The numbers that follow are not calculations or measurements: all are machine-learned estimates of what the specified method would give. Some random noise has been added.

The short answer is that the ML-estimated HSE06 interstitial detachment energy (cost of moving the added interstitial far from the cluster, all species neutral) for an interstitial tantalum atom attached to a complex of one vacancy and two Be on adjoining lattice sites in Ge is 3.1 eV.
System: Cl on Ge's site next to H on Ge's site in diamond-cubic Ge (Fd-3m); functional: ML-estimated HSE06; E<sub>b</sub> (energy released on pairing) for neutral pair from neutral constituents: 1.97 eV.
We report the ML-estimated HSE06 pair binding energy for neutral pair from neutral constituents (positive means attraction) for the Au-C pair (Au_Ge–C_Si) in zinc-blende Si0.5Ge0.5 (an ordered alloy) as about 0.0 eV.
The ML-estimated HSE06 value of the association energy (> 0 is attractive) for neutral pair from neutral constituents for Ag on Ge's site next to Ta on Si's site in zinc-blende SiGe (F-43m, an ordered alloy) is 1.7 eV.
